Surrogate-model predictions

I4/mmm WSi$_2$(001) on a Pnma TiB(101) substrate
functional: ML-predicted r2SCAN+rVV10
interface separation energy: 4.53 J/m^2

Fm$\bar{3}$m NdSe(100) on a P4$_2$/mnm GeO$_2$(100) substrate
functional: ML-predicted r2SCAN+rVV10
remark: this method failed a lab check: work of separation
interface separation energy: 1.67 J/m^2

Cmcm Nb$_2$B$_3$(111) on an I4/mmm MoSi$_2$(001) substrate
functional: ML-predicted r2SCAN+rVV10
interface separation energy: 3.39 J/m^2

Pb(001) in contact with Zr-terminated orthorhombic perovskite-structured CaZrO$_3$(010)
functional: ML-predicted r2SCAN+rVV10
remark: this method failed a lab check: a work of adhesion's change between two substrates
work of interfacial separation per unit area: 0.54 J/m^2